crystal	symmetry	system	method	remark	result
PdCoO<sub>2</sub>(01−11) (delafossite structure) covered by Sn(100)	-	-	ML-r2SCAN+rVV10	this method failed a lab check	work of separation W<sub>sep</sub> 1.70 J m⁻²
SrRb<sub>2</sub>I<sub>2</sub>Br<sub>2</sub>	I4/mmm, #139	-	ML-r2SCAN+rVV10	-	hole mass 2.93 m_e
Ti<sub>2</sub>OF<sub>5</sub>	I4/mmm, #139	-	ML-DFT (r2SCAN)	-	plasma frequency ω<sub>p</sub> 1.97 eV
W<sub>2</sub>Ba<sub>3</sub>O<sub>9</sub>	R-3c, #167	Pr at the Ba position	ML-r2SCAN with HSE06 band edges	further charges may be stable; 4f levels left out	(0/-1) acceptor level above the valence band 4.59 eV
Al<sub>3</sub>GaBe<sub>2</sub>O<sub>8</sub>	P2<sub>1</sub>/c, #14	-	ML-DFT (r2SCAN)	-	formation energy per atom -2.98 eV per atom
AuLiS<sub>2</sub>	Pnma, #62	(100) facet	ML-DFT (r2SCAN)	-	E<sub>surf</sub> 0.24 J m⁻²
Mo<sub>2</sub>ScLuO<sub>8</sub>	P2/c, #13	-	ML-DFT (r2SCAN)	-	estimated E<sub>g</sub> 0.34 eV
ZrRuSi/6H-SiC(000-1) stack	-	-	ML-DFT (r2SCAN)	-	specific interface energy γ<sub>i</sub> 1.71 J m⁻²
Ag<sub>2</sub>BaSe<sub>2</sub>	I4<sub>1</sub>/amd, #141	-	ML-DFT (r2SCAN)	-	direction-averaged phonon thermal conductivity of the isotopically pure crystal at 300 K from the Boltzmann transport equation with r2SCAN 0.89 W/mK
CoSi(110) (FeSi structure) covered by Ir(111)	-	-	ML-r2SCAN+rVV10	this method failed a lab check	work of separation W<sub>sep</sub> 4.12 J m⁻²
a-Nb<sub>0.52</sub>Mg<sub>0.37</sub>Sc<sub>0.11</sub>O<sub>1.835</sub>	-	-	ML-DFT (r2SCAN)	a learned potential made the glass	total dielectric constant (electronic + ionic) 19.1
TiC(001) (rock salt structure) covered by Rh(001)	-	-	ML-r2SCAN+rVV10	this method failed a lab check	work of separation W<sub>sep</sub> 3.97 J m⁻²
a-La<sub>0.43</sub>Ta<sub>0.35</sub>Ti<sub>0.22</sub>O<sub>1.96</sub>	-	-	ML-r2SCAN with HSE06's shift	a learned potential made the glass; this method failed a lab check	estimated E<sub>g</sub> (Tauc) 4.65 eV
a-Si<sub>0.04</sub>As<sub>0.16</sub>Sb<sub>0.4</sub>Se<sub>0.4</sub>	-	-	ML-r2SCAN+rVV10	a learned potential made the glass	formation energy E<sub>f</sub> -0.08 eV per atom
Ga6Zr2HC6O	Fm-3m	-	ML-DFT-PBEsol	-	bulk modulus 185 GPa
Bi<sub>2</sub>RuTi<sub>4</sub>	I4/mcm, #140	-	ML-DFT (r2SCAN)	-	G 47.6 GPa
RuTeS	P2<sub>1</sub>/c, #14	-	ML-r2SCAN+rVV10 and HSE06	-	electronic part of the relative permittivity (ε<sub>el</sub>) 14.3
K2AgLuI6	C2	-	ML-r2SCAN+rVV10	-	hole mass 1.58 m_e
a-SiHfAlO<sub>x</sub>N<sub>y</sub> (Si:Hf:Al = 51:32:17, O:N = 92:8)	-	-	ML-DFT (r2SCAN)	a learned potential made the glass	total dielectric constant (electronic + ionic) 8.5
CaSnHPO<sub>4</sub>F	Pnma, #62	-	ML-hybrid DFT (HSE06)	-	estimated E<sub>g</sub> 4.01 eV
Tc<sub>2</sub>NaK<sub>3</sub>O<sub>8</sub>	C2/m, #12	(110) facet	ML-r2SCAN+rVV10	-	E<sub>surf</sub> 0.46 J m⁻²
a-Zn<sub>0.73</sub>Ba<sub>0.23</sub>In<sub>0.04</sub>O<sub>1.02</sub>	-	-	ML-r2SCAN+rVV10	a learned potential made the glass	formation energy E<sub>f</sub> -1.88 eV per atom
Pd<sub>0.7</sub>Cr<sub>0.17</sub>La<sub>0.13</sub> amorphous alloy	-	-	ML-DFT (r2SCAN)	a learned potential made the glass	volumetric mass density 8.72 g cm⁻³
Mn<sub>2</sub>Mg<sub>3</sub>TeC<sub>2</sub>O<sub>12</sub>	P-1, #2	-	ML-r2SCAN+U	-	estimated E<sub>g</sub> 2.16 eV
BiSbCl6	C2	-	ML-hybrid DFT (HSE06)	-	estimated E<sub>g</sub> 3.59 eV
ZnIn2TiO6	Pmmn	(010) surface, from the bulk band edges	ML-hybrid DFT (HSE06)	-	VBM depth below vacuum 7.71 eV
YSbO4	C2/c	Sb and Y on each other's sites, charge: 0	ML-DFT (r2SCAN)	-	energy required to interchange two atoms on nearby lattice sites 2.22 eV
junction between InP and Al<sub>0.5625</sub>Ga<sub>0.4375</sub>As<sub>0.5625</sub>P<sub>0.4375</sub> grown on GaAs(001)	-	-	ML-HSE06 + SOC	this method failed a lab check	valence band offset of InP with respect to Al<sub>0.5625</sub>Ga<sub>0.4375</sub>As<sub>0.5625</sub>P<sub>0.4375</sub> 0.15 eV
fcc Pt(111) on hexagonal MnTe(10-12)	-	-	ML-r2SCAN+rVV10	this method failed a lab check	work of separation W<sub>sep</sub> 2.28 J m⁻²
PdMgSm<sub>2</sub>O<sub>6</sub>	P2<sub>1</sub>/c, #14	-	ML-DFT (r2SCAN)	-	ε(0) 16.4
B-terminated NbB<sub>2</sub>(0001) (aluminium diboride structure) covered by Ag(111)	-	-	ML-r2SCAN+rVV10	this method failed a lab check	work of separation W<sub>sep</sub> 2.39 J m⁻²
Mn<sub>2</sub>CaSi<sub>2</sub>	I4/mmm, #139	(103) facet	ML-DFT (r2SCAN)	-	E<sub>vac</sub> − E<sub>F</sub> 3.69 eV